Surrogate-model predictions

- alpha-quartz GeO2 (P3_121), Mn–C defect pair (Mn_Ge–C_O): ML-predicted HSE06 binding energy (positive if they attract) (C_O(+3) + Mn_Ge(+1) → C_O–Mn_Ge(+4)) 0.05 eV
- β-Ga2O3, Ti–Mo defect pair (Ti_Ga–Mo_Ga): surrogate HSE06 binding energy (positive if they attract) (Mo_Ga(0) + Ti_Ga(0) → Mo_Ga–Ti_Ga(0)) 0.05 eV
- alpha-SnO (P4/nmm), In–Be defect pair (In_Sn–Be_Sn): estimated HSE06 binding energy (positive if they attract) (Be_Sn(0) + In_Sn(-1) → Be_Sn–In_Sn(-1)) 0.16 eV
- monoclinic HfO2 (P2_1/c), Ca–Ca defect pair (Ca_Hf–Ca_Hf): estimated HSE06 binding energy (positive if they attract) (Ca_Hf(-1) + Ca_Hf(0) → Ca_Hf–Ca_Hf(-1)) 1.07 eV
- wurtzite AlN (P63mc), Fe on Al's site next to interstitial N: ML-predicted HSE06 binding energy (positive if they attract) (Fe_Al(0) + N_i(-1) → Fe_Al–N_i(-1)) 0.95 eV
- 4H-SiC, Sr–As defect pair (Sr_C–As_C): ML-estimated HSE06 binding energy (positive if they attract) (As_C(+1) + Sr_C(-1) → As_C–Sr_C(0)) 0.57 eV
- beta-Si3N4 (P6_3/m), Ta–Nb defect pair (Ta_Si–Nb_Si): estimated HSE06 binding energy (positive if they attract) (Fermi level at the valence band's top) -0.3 eV
- diamond cubic Si (Fd-3m), interstitial F next to interstitial Ni: ML-predicted HSE06 binding energy (positive if they attract) (F_i(+1) + Ni_i(0) → F_i–Ni_i(+1)) 0.21 eV
- rhombohedral LaAlO3, N–In defect pair (N_i–In_La): ML-predicted HSE06 binding energy (positive if they attract) (In_La(0) + N_i(0) → In_La–N_i(0)) 0.43 eV
- bixbyite In2O3, P–Hf defect pair (P_In–Hf_In): ML-estimated HSE06 binding energy (positive if they attract) (Hf_In(+1) + P_In(0) → Hf_In–P_In(+1)) 0.37 eV
- periclase (MgO), Zr–In defect pair (Zr_Mg–In_Mg): ML-HSE06 binding energy (positive if they attract) (In_Mg(0) + Zr_Mg(0) + e⁻ → In_Mg–Zr_Mg(-1)) 0.66 eV
- zincite (ZnO), Mn–Ge defect pair (Mn_Zn–Ge_Zn): estimated HSE06 binding energy (positive if they attract) (Ge_Zn(+1) + Mn_Zn(0) → Ge_Zn–Mn_Zn(+1)) 0.31 eV